Task: estimate the ML-r2SCAN+rVV10 shifted to the HSE06 gap result for orthorhombic MgTb₂S₄ in Pca2₁.
Answer: efficiency of an ideal solar cell 0.5 μm thick by direct absorption 5.4 %

Task: estimate the ML-r2SCAN+rVV10 shifted to the HSE06 gap result for monoclinic C₁₂H₁₆CaN₁₂O₁₆K₂ in C2/m.
Answer: efficiency of an ideal solar cell 0.5 μm thick by direct absorption 0.0 %

Q: What does ML-r2SCAN+rVV10 shifted to the HSE06 gap give for monoclinic AgK₅Cl₆ in C2/m?
A: The efficiency of an ideal solar cell 0.5 μm thick by direct absorption is 0.0 %.

Q: What does ML-r2SCAN+rVV10 shifted to the HSE06 gap give for hexagonal Cs₃OI in P6₃/mmc?
A: The efficiency of an ideal solar cell 0.5 μm thick by direct absorption is 2.6 %.